Every entry in this file is a machine-learned estimate of what the listed functional would return, not a calculated or measured result. Some random noise has been added.

We consider Mo at an interstitial site at the interface of Si(110) with an overlayer of Cr3Si (remark: an idealized interface), for which the estimated r2SCAN segregation energy per dopant atom is -2.7 eV.
Property: segregation energy per atom (most stable interface position minus a position inside the semiconductor); system: the Cu_i defect sitting between the amorphous Ga2O3 film and the Si(001) surface (remark: an idealized interface; a learned potential made the glass); estimated r2SCAN value: -0.3 eV.
The estimated r2SCAN result for the minimum segregation energy (interface minus semiconductor interior, at the most favourable site) of a single Au interstitial at the interface of HfGe on Si(110) (remark: an idealized interface) is about -2.5 eV.
In estimated r2SCAN, the segregation energy (final minus initial energy as the dopant leaves the semiconductor interior for the best interface site) associated with one Sc atom in an interstitial position at the plane of contact between amorphous Sc0.9Si0.1O1.55 and Ge(001) (remark: an idealized interface; a learned potential made the glass) is -6.1 eV.
For a single Se atom replacing Ge sitting between the TaSi2 (CrSi2 type) film and the Ge(110) surface (remark: an idealized interface), the segregation energy (dopant energy at the best interface site minus that inside the semiconductor) expected from estimated r2SCAN is about -2.6 eV.
We consider B on a host lattice site at an interface site in the VGe2/Si(001) stack (remark: an idealized interface), for which the estimated r2SCAN segregation energy per dopant atom is -0.90 eV.
